# Properties predicted by machine learning for real and hypothetical materials (not calculations)

crystal  space group  system  functional  remark  result
La2(GeN2)3  R-3c  interstitial H, in the growth that favours it most  ML-r2SCAN with HSE06 band edges  further charges may be stable  defect formation energy at mid-gap 0.6 eV
Sn(SO$_4$)$_2$  P$\bar{1}$  -  ML-r2SCANh  without LO-TO splitting  maximum zone-center phonon frequency (no LO-TO splitting) 1366 cm-1